Rough figures, taken from calculations and perturbed at random

A nearest-neighbor pair of an extra, interstitial H atom and a F_i interstitial in monoclinic HfO2 [P21/c] was studied in approximate HSE06 (remark: F_i–H_i can rearrange into a lower defect; F_i can rearrange into a lower defect), where its binding energy associated with F_i(-1) + H_i(+1) → F_i–H_i(0) equals 0.6 eV.